Machine-learning estimates, not calculations

BN (F-43m), +1 state of Br atom at an interstitial site, zinc-blende | ML-HSE06 | migration barrier: 2.53 eV
Hf0.5Zr0.5O2 in hafnia's polar orthorhombic form, with Hf and Zr in alternate (001) planes, complex of N in place of one O atom and substitutional Y on the Zr sublattice | ML-HSE06 | complex binding energy, N_O(+3) + Y_Zr(-1) → N_O–Y_Zr(+2): 0.59 eV
wurtzite ZnO (P63mc), Sr substituting for Zn directly beside Si substituting for Zn | ML-estimated HSE06 | fixed-charge binding energy for Si_Zn(+2) + Sr_Zn(0) → Si_Zn–Sr_Zn(+2): 0.16 eV
wurtzite GaN, Mn on the Ga sublattice as a nearest neighbour of a single Zn atom replacing Ga | surrogate HSE06 (remark: shallow levels aren't counted) | E_C − ε(+1/0): 2.34 eV
silicon, As on the Si site paired with a Si vacancy with charge -2 | ML-predicted r2SCAN | energy barrier for diffusion (excluding formation): 1.16 eV
SiC (F-43m), Sn_Si + V_Si complex [+2], 3C | surrogate r2SCAN | migration enthalpy: 6.86 eV
α-SnO (P4/nmm), Sr substituting for Sn and B substituting for Sn side by side | ML-predicted HSE06 | binding energy (positive if they attract) (B_Sn(-1) + Sr_Sn(0) → B_Sn–Sr_Sn(-1)): 0.4 eV
α-quartz SiO2, one Cu atom in an interstitial position immediately neighbouring the K interstitial | surrogate HSE06 | complex binding energy for total charge +3: -1.35 eV